Estimated by a model fitted to DFT

{"formula": "wurtzite gallium(III) nitride", "sg": "P63mc, hexagonal", "case": "F_i–S_N center", "xc": "ML-hybrid DFT (HSE06)", "binding energy (positive if they attract) (S_N(+1) + F_i(+1) → S_N–F_i(+2)) [eV]": -0.28}
{"formula": "cubic calcium difluoride", "case": "Na_i–Be_Ca center", "xc": "estimated hybrid DFT (HSE06)", "binding energy (positive if they attract) (Fermi level at the conduction band's bottom) [eV]": 1.52}
{"formula": "monoclinic gallia", "case": "N_i–Se_O center", "xc": "estimated hybrid DFT (HSE06)", "binding energy (positive if they attract) (Se_O(0) + N_i(0) → Se_O–N_i(0)) [eV]": -0.17}
{"formula": "α-quartz germanium oxide", "sg": "P3121, trigonal", "case": "Ti_Ge–B_Ge center", "xc": "ML-hybrid DFT (HSE06)", "binding energy (positive if they attract) (Fermi level at mid-gap) [eV]": 0.08}
{"formula": "monoclinic hafnium dioxide", "sg": "P21/c, monoclinic", "case": "W_Hf–Ti_Hf center", "xc": "ML-hybrid DFT (HSE06)", "binding energy (positive if they attract) (between neutral defects) [eV]": 0.12}
{"formula": "hafnium zirconate", "sg": "Pc, monoclinic", "case": "N_O–C_Hf center, alloy with ordered site occupancy", "xc": "ML-hybrid DFT (HSE06)", "binding energy (positive if they attract) (between neutral defects) [eV]": 1.24}
{"formula": "hexagonal La2O3", "sg": "P-3m1", "case": "Fe on La's site next to interstitial F", "xc": "ML-predicted hybrid DFT (HSE06)", "binding energy (positive if they attract) (between neutral defects) [eV]": 0.62}
{"formula": "B1 magnesia", "case": "Zn_Mg–N_O center", "xc": "ML-predicted hybrid DFT (HSE06)", "binding energy (positive if they attract) (N_O(-1) + Zn_Mg(0) → N_O–Zn_Mg(-1)) [eV]": 0.42}
{"formula": "zinc-blende GaAs", "case": "arsenic-site bromine paired with gallium-site tungsten", "xc": "estimated hybrid DFT (HSE06)", "binding energy (positive if they attract) (Br_As(0) + W_Ga(0) → Br_As–W_Ga(0)) [eV]": 0.98}
{"formula": "cubic Y2O3", "sg": "Ia-3", "case": "Mg on Y's site next to Mg on Y's site", "xc": "ML-hybrid DFT (HSE06)", "binding energy (positive if they attract) (Mg_Y(-1) + Mg_Y(-1) → Mg_Y–Mg_Y(-2)) [eV]": -0.18}
{"formula": "4H-carborundum", "case": "Sr_Si–F_Si center", "xc": "ML-estimated hybrid DFT (HSE06)", "binding energy (positive if they attract) (Fermi level at the valence band's top) [eV]": 1.35}
{"formula": "sinoite (disilicon dinitride oxide)", "case": "N_Si–Mg_Si center", "xc": "ML-predicted hybrid DFT (HSE06)", "binding energy (positive if they attract) (Mg_Si(-2) + N_Si(0) → Mg_Si–N_Si(-2)) [eV]": 0.89}